Machine-learning estimates, not calculations

With ML-predicted HSE06, we obtain for Na on Ti's site next to W on Ti's site in rutile TiO2 (space group P42/mnm) (remark: shallow levels aren't counted) a -2/-3 level below the conduction band minimum of 0.04 eV.
Calculations on the Si_S-Si_S pair in tungstenite (WS2) (space group P63/mmc) with ML-estimated HSE06 yield a binding energy (positive if they attract) (Fermi level at mid-gap) of 1.22 eV.
Calculations on the C_As-Mg_Ga complex in zinc-blende GaAs (space group F-43m) with ML-estimated HSE06 yield an equilibrium binding energy at the conduction band's bottom of -0.15 eV.
Calculations on interstitial Au carrying total charge +1 in CaF2 (fluorite-type) with estimated r2SCAN yield a migration enthalpy of 1.02 eV.
Calculations on the Na_Y-V_Y pair, q = -5 in Y2O3 (bixbyite) with ML-estimated r2SCAN yield a migration barrier of 2.29 eV.
Calculations on the Na_B-V_As pair in zinc-blende BAs with estimated HSE06 yield a binding energy (positive if they attract) (Na_B(-1) + v_As(0) → Na_B–v_As(-1)) of 3.39 eV.
With estimated HSE06, we obtain for the Ag_Zr-F_O pair in baddeleyite (ZrO2) an equilibrium binding energy at mid-gap of 1.21 eV.
Calculations on mobile interstitial Co, q = +3 in diamond with ML-HSE06 yield an activation energy for migration of 2.39 eV.
With surrogate r2SCAN, we obtain for Mn in interstitial configuration, q = +3 in InP (space group F-43m) (zinc-blende) a rate-limiting migration barrier of 1.21 eV.
With ML-predicted r2SCAN, we obtain for Zr in interstitial configuration with charge +4 in SiO2 (α-quartz) a long-range migration barrier of 1.01 eV.
With ML-predicted HSE06, we obtain for Sc substituting for Si paired with the Si_N substitutional defect at nearest-neighbour distance in β-Si3N4 (remark: shallow levels aren't counted) a transition level for +1/0 relative to the VBM of 2.13 eV.
With ML-HSE06, we obtain for one N atom in an interstitial position immediately neighbouring the Sb-on-Ga substitution in wurtzite GaN a binding energy (positive if they attract) (Sb_Ga(+2) + N_i(+1) → Sb_Ga–N_i(+3)) of -1.58 eV.